Estimates from a network trained on simulations for materials that may not exist.

| Formula | Space group | Functional | Hole mass [mₑ] |
|---|---|---|---|
| cubic YScF6 | Fm-3m, No. 225 | ML-r2SCAN+U | 4.8 |
| CuGa2SbTe2 | I-4m2 | ML-r²SCAN | 0.38 |
| Al4Ru3O12 | I41/amd | ML-HSE06 | 3.00 |
| monoclinic Cu2Sc2O5 | P2_1/m, No. 11 | ML-r2SCAN+U | 4.8 |
| monoclinic C3H3AgN2O3S | P2_1/c, No. 14 | ML-r2SCAN+rVV10 | 5.8 |
| triclinic C12Na20S6O2 | P-1, No. 2 | ML-r2SCAN+rVV10 | 3.6 |
| monoclinic Fr4LaCeCu2H12 | P2_1/c, No. 14 | ML-r2SCAN+rVV10 | 14.6 |
| monoclinic K2PuS3 | C2/m, No. 12 | ML-r2SCAN+rVV10 | 3.7 |
| triclinic Rb2TeSe2S2 | P-1, No. 2 | ML-r2SCAN+rVV10 | 1.28 |
| triclinic TlLiAs2S4 | P1, No. 1 | ML-r²SCAN | 1.16 |
| monoclinic ZrTi11O24 | Cm, No. 8 | ML-r²SCAN | 4.2 |
| orthorhombic CsHNb2O5 | Pnma, No. 62 | ML-r²SCAN | 7.5 |
| triclinic BaIr2F12 | P-1, No. 2 | ML-r2SCAN+rVV10 | 30.7 |
| triclinic C16H10N4O4 | P-1, No. 2 | ML-r2SCAN+rVV10 | 6.0 |
| Ca3Mg3ZnHgF16 | Pm-3m | ML-r²SCAN | 5.7 |
| SrCuSeF | P4/nmm | ML-r²SCAN | 1.06 |
| cubic In12Sn5Te12 | I-43m, No. 217 | ML-r2SCAN+rVV10 | 1.14 |
| triclinic Li3Mn3Mo2O12 | P1, No. 1 | ML-r2SCAN+U | 8.6 |
| triclinic N12H18O7 | P-1, No. 2 | ML-r2SCAN+rVV10 | 13.4 |
| monoclinic SrPbPa2O8 | Cc, No. 9 | ML-r²SCAN | 2.27 |
| triclinic silver yttrium molybdate | P-1, No. 2 | ML-r²SCAN | 3.18 |
| monoclinic Tl4Cu2SiPbI6Br6 | C2/m, No. 12 | ML-r2SCAN+rVV10 | 1.73 |
| trigonal KGeVCl6 | P312, No. 149 | ML-r2SCAN+U+rVV10 | 3.7 |
| tetragonal Rb2CeS2Cl2 | I4/mmm, No. 139 | ML-r2SCAN+rVV10 | 1.13 |